{"formula": "Zn2Ge3O8", "sg": "C2/m, monoclinic", "xc": "ML-r²SCAN", "stabilisation energy of the hole polaron [meV]": 319}
{"formula": "Ca6SnO8", "sg": "Fm-3m, cubic", "xc": "ML-r²SCAN", "stabilisation energy of the hole polaron [meV]": 323}
{"formula": "Zn3Cu6Ge3SeS9O2", "sg": "Cm, monoclinic", "xc": "ML-r²SCAN", "stabilisation energy of the hole polaron [meV]": 24.6}
{"formula": "In2Te2O", "sg": "I41md, tetragonal", "xc": "ML-r²SCAN+rVV10 and r²SCAN", "stabilisation energy of the hole polaron [meV]": 30}
{"formula": "rubidium tin iodide", "sg": "Pnma, orthorhombic", "xc": "ML-r²SCAN+rVV10 and r²SCAN", "stabilisation energy of the hole polaron [meV]": 58}
{"formula": "BeCaGe2P4", "sg": "I-4, tetragonal", "xc": "ML-r²SCAN", "stabilisation energy of the hole polaron [meV]": 12.4}
{"formula": "SnTe3As6PtSe7", "sg": "Cmce, orthorhombic", "xc": "ML-r²SCAN", "stabilisation energy of the hole polaron [meV]": 10.6}
{"formula": "Pt2WTe4", "sg": "I-42m", "xc": "ML-r²SCAN+rVV10 and r²SCAN", "stabilisation energy of the hole polaron [meV]": 1.79}
{"formula": "BiMgO(SbO4)", "sg": "P-1, triclinic", "xc": "ML-r²SCAN", "stabilisation energy of the hole polaron [meV]": 265}
{"formula": "CsHfON", "sg": "Pca21, orthorhombic", "xc": "ML-r²SCAN", "stabilisation energy of the hole polaron [meV]": 238}
{"formula": "Ba3O4", "sg": "Pbam, orthorhombic", "xc": "ML-r²SCAN", "stabilisation energy of the hole polaron [meV]": 263}
{"formula": "Hf2N2Se", "sg": "P-3m1, trigonal", "xc": "ML-r²SCAN", "stabilisation energy of the hole polaron [meV]": 44}
{"formula": "NdSeF", "sg": "P4/nmm", "xc": "ML-r²SCAN", "stabilisation energy of the hole polaron [meV]": 60}
{"formula": "CsSc8Tl7Se16", "sg": "Pmn21, orthorhombic", "xc": "ML-r²SCAN+rVV10 and r²SCAN", "stabilisation energy of the hole polaron [meV]": 34}
{"formula": "scandium niobate", "sg": "C2/c, monoclinic", "xc": "ML-r²SCAN", "stabilisation energy of the hole polaron [meV]": 272}
{"formula": "Mn3AlSi3AsSe6", "sg": "Pca21, orthorhombic", "xc": "ML-r²SCAN", "stabilisation energy of the hole polaron [meV]": 28}
{"formula": "C22H32S4", "sg": "P-1, triclinic", "xc": "ML-r²SCAN+rVV10 and r²SCAN", "stabilisation energy of the hole polaron [meV]": 83}
{"formula": "KLiCa2O3", "sg": "P42/mnm, tetragonal", "xc": "ML-r²SCAN", "stabilisation energy of the hole polaron [meV]": 372}
{"formula": "Zn2SnSiAs4", "sg": "I-4", "xc": "ML-r²SCAN", "stabilisation energy of the hole polaron [meV]": 4.5}
{"formula": "BaCaZnSe3", "sg": "P42/mmc, tetragonal", "xc": "ML-r²SCAN+rVV10 and r²SCAN", "stabilisation energy of the hole polaron [meV]": 52}
{"formula": "Ag3TaSe3S", "sg": "R3m", "xc": "ML-r²SCAN", "stabilisation energy of the hole polaron [meV]": 6.8}
{"formula": "ScWN3", "sg": "Pmna", "xc": "ML-r²SCAN", "stabilisation energy of the hole polaron [meV]": 102}
{"formula": "Co5MnSe8", "sg": "F-43m, cubic", "xc": "ML-r²SCAN+rVV10 and r²SCAN", "stabilisation energy of the hole polaron [meV]": 2.59}
{"formula": "Li2AgSb", "sg": "F-43m, cubic", "xc": "ML-r²SCAN", "stabilisation energy of the hole polaron [meV]": 7.2}
{"formula": "KInGa3Ni2O9", "sg": "P212121, orthorhombic", "xc": "ML-r²SCAN", "stabilisation energy of the hole polaron [meV]": 196}
{"formula": "Sr2Mg2As2O", "sg": "I4/mmm, tetragonal", "xc": "ML-r²SCAN", "stabilisation energy of the hole polaron [meV]": 46}
{"formula": "CaInON", "sg": "Pmc21", "xc": "ML-r²SCAN", "stabilisation energy of the hole polaron [meV]": 157}
{"formula": "NbAl6Cd3CuSbS15", "sg": "P21, monoclinic", "xc": "ML-r²SCAN", "stabilisation energy of the hole polaron [meV]": 78}
{"formula": "K2Ca3Se4", "sg": "Fddd, orthorhombic", "xc": "ML-r²SCAN+rVV10 and r²SCAN", "stabilisation energy of the hole polaron [meV]": 88}
{"formula": "Gd2HfZrS2O5", "sg": "P-1", "xc": "ML-r²SCAN", "stabilisation energy of the hole polaron [meV]": 138}
{"formula": "Ag2CoSiSe4", "sg": "I-42m, tetragonal", "xc": "ML-r²SCAN+rVV10 and r²SCAN", "stabilisation energy of the hole polaron [meV]": 16.1}
{"formula": "BeZnSnGeTe4", "sg": "I-4, tetragonal", "xc": "ML-r²SCAN", "stabilisation energy of the hole polaron [meV]": 8.1}